# Approximate values from a learned model for known or invented materials (not first-principles results)

1. Ba3TiBi5 [Pnnm]: ML-r2SCAN+rVV10 least unscreened plasma energy over polarisations 0.6 eV
2. Na2SO3 [P-3]: ML-r²SCAN electron mass (in the ab plane) 1.7 m_e